According to ML-HSE06 + spin-orbit coupling, an In0.125Ga0.875As0.4375P0.5625/GaSb0.125P0.875 heterostructure on a (001) In0.4375Ga0.5625P substrate (remark: this method failed a lab check) has a conduction-band edge of GaP0.875Sb0.125 above that of In0.125Ga0.875As0.4375P0.5625 of -0.1 eV. At the ML-HSE06 + spin-orbit coupling level, an In0.9375Ga0.0625As0.1875P0.8125/Al0.5Ga0.5As0.375Sb0.625 heterostructure on a (001) InP substrate (remark: this method failed a lab check) shows a conduction-band edge of Al0.5Ga0.5As0.375Sb0.625 above that of In0.9375Ga0.0625As0.1875P0.8125 of 0.8 eV. At the ML-HSE06 + spin-orbit coupling level, Hg0.5625Zn0.4375S/Si0.25Ge0.75 on Si(001) (remark: this method failed a lab check) shows a conduction-band edge of Si0.25Ge0.75 above that of Hg0.5625Zn0.4375S of 0.7 eV. According to ML-HSE06 + spin-orbit coupling, a Ga0.875Al0.125N/Al0.875In0.125N heterostructure on a (0001) AlN substrate (remark: this method failed a lab check) has a conduction-band edge of In0.125Al0.875N above that of Al0.125Ga0.875N of 0.4 eV. At the ML-HSE06 + spin-orbit coupling level, an InAs/Al0.125Ga0.875As0.625P0.375 heterostructure on a (001) GaAs0.1875P0.8125 substrate (remark: this method failed a lab check) shows a conduction-band edge of Al0.125Ga0.875As0.625P0.375 above that of InAs of 1.0 eV. According to ML-HSE06 + spin-orbit coupling, Si0.5Ge0.375Sn0.125/Si0.3125Ge0.6875 on Ge(001) (remark: this method failed a lab check) has a conduction-band edge of Si0.3125Ge0.6875 above that of Si0.5Ge0.375Sn0.125 of 0.0 eV. According to ML-HSE06 + spin-orbit coupling, In0.375Ga0.625As/AlAs0.8125P0.1875 on Zn0.625Cd0.375Se(001) (remark: this method failed a lab check) has a conduction-band edge of AlAs0.8125P0.1875 above that of In0.375Ga0.625As of 0.4 eV. According to ML-HSE06 + spin-orbit coupling, Hg0.125Mg0.875Se0.0625Te0.9375/CdTe on CdTe(001) (remark: this method failed a lab check) has a conduction-band edge of CdTe above that of Hg0.125Mg0.875Se0.0625Te0.9375 of -0.5 eV.